Machine-learning estimates, not calculations

tetragonal tribarium silicate (001)/hexagonal cadmium selenide (11-20) stack by ML-predicted r2SCAN+rVV10 -> ideal work of separation (W<sub>sep</sub>) 0.89 J/m2
R-3m RbSmSe2(10-14) on Fm-3m SnTe(100) by ML-predicted r2SCAN+rVV10 -> ideal work of separation (W<sub>sep</sub>) 0.59 J/m2
tetragonal Ti<sub>5</sub>Se<sub>4</sub>(110)/cubic MgCu<sub>2</sub>(100) stack by ML-predicted r2SCAN+rVV10 -> ideal work of separation (W<sub>sep</sub>) 1.31 J/m2
tetragonal iron platinum (101)/cubic scandium antimonide (100) stack by ML-predicted r2SCAN+rVV10 -> ideal work of separation (W<sub>sep</sub>) 2.19 J/m2
I41/amd Sn(101) on Pnma YAlO3(001) by ML-predicted r2SCAN+rVV10 (remark: this method failed a lab check: work of separation) -> ideal work of separation (W<sub>sep</sub>) 0.66 J/m2
cubic YAg(100)/trigonal titanium diselenide (0001) stack by ML-predicted r2SCAN+rVV10 -> ideal work of separation (W<sub>sep</sub>) 2.78 J/m2
cubic VTc(110)/cubic zirconia(110) stack by ML-predicted r2SCAN+rVV10 (remark: this method failed a lab check: work of separation) -> ideal work of separation (W<sub>sep</sub>) 2.19 J/m2
Fm-3m Pd(111) on Pnma LaYO3(100) by ML-predicted r2SCAN+rVV10 (remark: this method failed a lab check: work of separation) -> ideal work of separation (W<sub>sep</sub>) 1.63 J/m2